SrLaOF3 (P2/c)
functional: ML-DFT-HSE06
electronic zero-frequency reflectivity R(0): 0.058

Ga2GeO4 (I4_1/a, No. 88)
functional: ML-r2SCAN+U and PBEsol+U
electronic zero-frequency reflectivity R(0): 0.12

Ba2LaAgPt2Se4S2 (P-1, No. 2)
functional: ML-r2SCAN and r2SCAN+rVV10
electronic zero-frequency reflectivity R(0): 0.23

RbCuCdS2 (C2)
functional: ML-DFT-HSE06
electronic zero-frequency reflectivity R(0): 0.12